chromium vanadium fluoride CrVF₈ in P1̄ by ML-r2SCAN and HSE06 -> low-frequency dielectric constant 7.0